Machine-learning estimates, not calculations

{"formula": "C", "sg": "Fd-3m", "case": "interstitial Nb diffusion, diamond-cubic, charge +1", "xc": "surrogate r2SCAN", "diffusion barrier [eV]": 3.36}
{"formula": "4H-SiC", "case": "single Ni interstitial and the Ti-on-C substitution side by side", "xc": "surrogate HSE06", "remark": "shallow levels aren't counted", "(+1/0) level measured from the valence band maximum [eV]": 1.28}
{"formula": "monoclinic ZrO2", "case": "nearest-neighbor pair of lanthanum in place of one zirconium atom and substitutional arsenic on the zirconium sublattice", "xc": "surrogate HSE06", "remark": "shallow levels aren't counted", "E(-2/-4) − E_VBM [eV]": 4.77}
{"formula": "wurtzite GaN", "case": "Sc_Ga-W_Ga complex", "xc": "surrogate HSE06", "remark": "shallow levels aren't counted", "+2/+1 level relative to the VBM [eV]": 1.88}
{"formula": "diamond cubic Si", "sg": "Fd-3m", "case": "Cl atom at an interstitial site paired with a Fe atom at an interstitial site", "xc": "estimated HSE06", "binding energy of the neutral pair [eV]": 0.7}
{"formula": "wurtzite AlN", "case": "complex of Sc substituting for Al and Y at an Al site", "xc": "ML-predicted HSE06", "defect-pair binding energy for Sc_Al(0) + Y_Al(0) → Sc_Al–Y_Al(0) [eV]": -0.06}
{"formula": "zircon (ZrSiO4)", "case": "first-neighbour pair formed by B substituting for Si and a single Se atom replacing O", "xc": "surrogate HSE06", "remark": "shallow levels aren't counted", "energy of the 0/-1 transition above the valence band top [eV]": 2.34}
{"formula": "β-Si3N4", "sg": "P63/m", "case": "nearest-neighbour pair of O occupying one N site and the Na-on-Si substitution", "xc": "surrogate HSE06", "binding energy of the neutral pair [eV]": 5.52}
{"formula": "β-Ga2O3", "case": "nearest-neighbor pair of P substituting for Ga and Hf at a Ga site", "xc": "surrogate HSE06", "remark": "shallow levels aren't counted", "+3/+1 thermodynamic level below the CBM [eV]": 0.94}
{"formula": "α-SnO", "case": "C_Sn substitution next to substitutional Na on the Sn sublattice", "xc": "surrogate HSE06", "remark": "shallow levels aren't counted", "+1/-1 level below the conduction band minimum [eV]": 0.15}
{"formula": "Hf0.5Zr0.5O2 in hafnia's polar orthorhombic form, with Hf and Zr in alternate (001) planes", "case": "complex of S in place of one O atom and substitutional Ta on the Hf sublattice", "xc": "surrogate HSE06", "remark": "shallow levels aren't counted", "thermodynamic -1/-3 level above the valence band [eV]": 5.05}
{"formula": "GeO2", "case": "interstitial Co atom carrying total charge +1, α-quartz", "xc": "ML-predicted HSE06", "migration barrier [eV]": 0.26}
{"formula": "B1 MgO", "case": "Ti_Mg-Cr_i pair", "xc": "estimated HSE06", "remark": "shallow levels aren't counted", "location of ε(+3/+2) above the valence band edge [eV]": 2.46}
{"formula": "zinc-blende GaAs", "case": "interstitial Hf in the +3 charge state", "xc": "surrogate r2SCAN", "migration energy [eV]": 1.76}
{"formula": "bulk hexagonal BN", "case": "nearest-neighbor pair of a Se_N substitution and O at a N site", "xc": "ML-predicted HSE06", "defect-pair binding energy for O_N(0) + Se_N(-1) → O_N–Se_N(-1) [eV]": 1.06}
{"formula": "bixbyite Y2O3", "case": "niobium atom occupying an yttrium site next to tin on the yttrium site", "xc": "ML-HSE06", "binding energy with pair and constituents neutral [eV]": 1.35}
{"formula": "polar orthorhombic HfO2", "sg": "Pca21", "case": "nearest-neighbor pair of a silicon atom occupying a hafnium site and substitutional selenium on the oxygen sublattice", "xc": "ML-HSE06", "binding energy (positive if they attract) (Fermi level at the host's own trapped hole's level) [eV]": 2.24}
{"formula": "θ-Al2O3", "sg": "C2/m", "case": "Li occupying one Al site in the first coordination shell of the F interstitial", "xc": "ML-HSE06", "binding energy (positive if they attract) (Fermi level at the valence band's top) [eV]": 0.98}
{"formula": "cubic Sc2O3", "sg": "Ia-3", "case": "complex of Hf substituting for Sc and S substituting for O", "xc": "ML-estimated HSE06", "remark": "shallow levels aren't counted", "position of the 0/-1 level above the VBM [eV]": 5.04}
{"formula": "zinc-blende GaSb", "sg": "F-43m", "case": "nearest-neighbour pair of Si at a site normally held by Ga and Fe on the Ga sublattice", "xc": "ML-HSE06", "energy released by the reaction Fe_Ga(-1) + Si_Ga(+1) → Fe_Ga–Si_Ga(0) [eV]": 0.25}
{"formula": "YF3", "case": "N_int, q = +1, orthorhombic", "xc": "ML-estimated r2SCAN", "migration enthalpy [eV]": 0.96}
{"formula": "α-quartz SiO2", "case": "P on Si's site next to interstitial Si", "xc": "estimated HSE06", "remark": "shallow levels aren't counted", "+1/0 thermodynamic level (from VBM) [eV]": 5.62}
{"formula": "zinc-blende CdTe", "case": "C on the Te site paired with P replacing a Te atom", "xc": "estimated HSE06", "reaction energy gain for C_Te(0) + P_Te(+1) → C_Te–P_Te(+1) [eV]": 0.89}
{"formula": "zinc-blende SiGe", "sg": "F-43m", "case": "P substituting for Si beside Na at a Si site, an ordered alloy", "xc": "estimated HSE06", "remark": "shallow levels aren't counted", "-1/-2 thermodynamic level (from VBM) [eV]": 0.69}
{"formula": "zinc-blende BAs", "case": "first-neighbour pair formed by C substituting for As and the Cl_i defect", "xc": "ML-estimated HSE06", "binding energy with pair and constituents neutral [eV]": 2.47}
{"formula": "bulk 2H-WS2", "case": "nearest-neighbor pair of a zinc atom occupying a tungsten site and fluorine replacing a sulfur atom", "xc": "ML-predicted HSE06", "Fermi-level-dependent binding energy at the conduction band's bottom [eV]": 1.29}
{"formula": "rhombohedral LaAlO3", "case": "Ba on the La sublattice directly beside Ga at a site normally held by La", "xc": "surrogate HSE06", "stabilization energy of the pair in Ba_La(+1) + Ga_La(+1) → Ba_La–Ga_La(+2) [eV]": 0.55}
{"formula": "sphalerite ZnTe", "case": "extra H atom between lattice sites directly beside the Be-on-Zn substitution", "xc": "surrogate HSE06", "neutral complex dissociation energy [eV]": 0.33}
{"formula": "zircon-type HfSiO4", "case": "1NN complex of substitutional Mn on the Hf site with Mn substituting for Hf", "xc": "ML-HSE06", "remark": "shallow levels aren't counted", "energy of the 0/-1 transition above the valence band top [eV]": 2.49}
{"formula": "bulk 2H-MoS2", "case": "Hf on Mo's site next to P on S's site", "xc": "estimated HSE06", "energy released by the reaction Hf_Mo(-1) + P_S(-1) → Hf_Mo–P_S(-2) [eV]": -0.43}
{"formula": "c-In2O3", "case": "Sc on In's site next to interstitial F", "xc": "ML-HSE06", "remark": "shallow levels aren't counted", "0/-1 thermodynamic level (from VBM) [eV]": 1.12}
{"formula": "AlAs", "case": "diffusing Si interstitials in the +2 charge state, zinc-blende", "xc": "ML-estimated r2SCAN", "activation energy for migration [eV]": 1.23}